Estimates for ideal, clean interfaces

Calculations on P4/nmm ZrSiS(001) on R-3c Ba3W2O9(01-12) with estimated r2SCAN+rVV10 (remark: this method failed a lab check: work of separation) yield a work of separation of 0.6 J/m². Calculations on hexagonal Hf (10-10)/6H SiC (10-10) with estimated r2SCAN+rVV10 (remark: this method failed a lab check: work of separation) yield a work of separation of 5.31 J/m². With estimated r2SCAN+rVV10, we obtain for hexagonal Y5Ge3 (10-10)/orthorhombic FeAl6 (100) a work of separation of 2.63 J/m². Calculations on α-Pa (110)/orthorhombic Sr3P4 (110) with estimated r2SCAN+rVV10 (remark: this method failed a lab check: work of separation) yield a work of separation of 2.09 J/m². Calculations on cubic AuZn (110)/cubic SrHg (110) with estimated r2SCAN+rVV10 yield a work of separation of 1.92 J/m². With estimated r2SCAN+rVV10, we obtain for Ta (110)/TiO2-ended BaTiO3 (001) (remark: this method failed a lab check: a work of adhesion's change between two substrates) a work of separation of 3.13 J/m². With estimated r2SCAN+rVV10, we obtain for Im-3m Ta(110) on I4/mmm La2O2Te(103) (remark: this method failed a lab check: work of separation) a work of separation of 1.68 J/m². Calculations on Fm-3m Rh(110) on P42/mnm TiO2(101) with estimated r2SCAN+rVV10 (remark: this method failed a lab check: work of separation) yield a work of separation of 1.87 J/m². With estimated r2SCAN+rVV10, we obtain for L12 NbIr3 (100)/monoclinic TaSe3 (001) a work of separation of 2.59 J/m². With estimated r2SCAN+rVV10, we obtain for 1T-PtTe2 (0001)/rhombohedral NaHoS2 (0001) (remark: this method failed a lab check: work of separation) a work of separation of 0.32 J/m². Calculations on orthorhombic Ca3SiO (110)/cubic Si (111) with estimated r2SCAN+rVV10 yield a work of separation of 2.08 J/m². Calculations on hexagonal WC (10-11)/hexagonal MoC (11-20) with estimated r2SCAN+rVV10 yield a work of separation of 5.05 J/m². Calculations on Be(0001) on In2O3(01−12) (corundum structure) with estimated r2SCAN+rVV10 (remark: this method failed a lab check: a work of adhesion's change between two substrates) yield a work of separation of 2.02 J/m². Calculations on Pb (001)/Nb2O5 (111) with estimated r2SCAN+rVV10 (remark: this method failed a lab check: a work of adhesion's change between two substrates) yield a work of separation of 0.42 J/m². Calculations on tetragonal HfH2 (101)/tetragonal BiOI (001) with estimated r2SCAN+rVV10 (remark: this method failed a lab check: work of separation) yield a work of separation of 0.44 J/m². Calculations on Fm-3m Co2FeAl(110) on F-43m CdS(110) with estimated r2SCAN+rVV10 (remark: this method failed a lab check: work of separation) yield a work of separation of 1.87 J/m². Calculations on cubic LaMg2 (100)/TiO2 (110) (P4_2/mnm) with estimated r2SCAN+rVV10 (remark: this method failed a lab check: work of separation) yield a work of separation of 2.33 J/m². With estimated r2SCAN+rVV10, we obtain for cubic LaSn3 (100)/cubic AlP (100) (remark: this method failed a lab check: work of separation) a work of separation of 1.48 J/m². With estimated r2SCAN+rVV10, we obtain for tetragonal NbAs (001)/cubic HfN (100) a work of separation of 2.56 J/m². Calculations on AgMg (110)/LiF (110) with estimated r2SCAN+rVV10 (remark: this method failed a lab check: a work of adhesion's change between two substrates) yield a work of separation of 0.68 J/m². Calculations on cubic ZrC (100)/γ-AgI (110) with estimated r2SCAN+rVV10 (remark: this method failed a lab check: work of separation) yield a work of separation of 0.84 J/m². Calculations on antifluorite Rh2P (111)/cubic TlBr (110) with estimated r2SCAN+rVV10 (remark: this method failed a lab check: work of separation) yield a work of separation of 0.89 J/m². Calculations on hexagonal Ru2B3 (10-10)/cubic GaSb (110) with estimated r2SCAN+rVV10 (remark: this method failed a lab check: work of separation) yield a work of separation of 1.84 J/m². Calculations on anti-ThCr2Si2-type Gd2BiO2 (001)/bcc Nb (100) with estimated r2SCAN+rVV10 yield a work of separation of 3.22 J/m². With estimated r2SCAN+rVV10, we obtain for I4/mcm Cr5B3(001) on I4/mcm W2B(001) a work of separation of 7.65 J/m². Calculations on rutile RuO2 (110)/layered antiperovskite Na4OI2 (001) with estimated r2SCAN+rVV10 (remark: this method failed a lab check: work of separation) yield a work of separation of 0.58 J/m². Calculations on orthorhombic MoO3 (100)/tetragonal Cu2ZnGeS4 (001) with estimated r2SCAN+rVV10 yield a work of separation of 0.59 J/m². Calculations on hexagonal WN (0001)/tetragonal Sn (100) with estimated r2SCAN+rVV10 yield a work of separation of 3.24 J/m². Calculations on cubic KMgF3 (110)/cubic AlAs (110) with estimated r2SCAN+rVV10 yield a work of separation of 1.18 J/m². With estimated r2SCAN+rVV10, we obtain for hexagonal NbSi2 (10-10)/orthorhombic Ag2GeO3 (011) (remark: this method failed a lab check: work of separation) a work of separation of 2.84 J/m². Calculations on cubic Ge (110)/rock-salt NaI (110) with estimated r2SCAN+rVV10 yield a work of separation of 0.41 J/m². With estimated r2SCAN+rVV10, we obtain for Fddd TiSi2(001) on Fm-3m LaH2(110) a work of separation of 1.83 J/m².